BiPSe3 homobilayer | ML-r²SCAN+rVV10 (remark: this method failed a lab check) | work of separation: 0.273 J m⁻²
Hf3Nb5Se6 (space group C2/c) | ML-DFT (r2SCAN) | bulk modulus K: 101 GPa
Sr3Ga3SbSi2O14 (space group P321, trigonal), N substituting for O, under the most favorable growth conditions for the defect | ML-r²SCAN with HSE06 band edges (remark: further charges may be stable) | defect formation enthalpy with the Fermi energy at midgap: 3.10 eV
Zn in contact with HfSiO4 | ML-DFT (r2SCAN) (remark: a learned potential made the glass; this method failed a lab check) | effective work function of the metal on the dielectric: 4.14 eV
Ga3TcN4 (space group Pca21) | ML-DFT (r2SCAN) | shear modulus of elasticity: 90 GPa
Pd(111)/1L-Bi2Te3 junction | ML-r²SCAN+rVV10 | rigid work of separation: 1.86 J m⁻²
ZrGa2/Ga2AsSb(110) metal-semiconductor junction | ML-r²SCAN with HSE06 band edges (remark: this method failed a lab check) | Schottky barrier Φ_n: 0.03 eV
Ga4Si (space group I41/a) | ML-DFT (r2SCAN) | estimated electronic band gap: 0.00 eV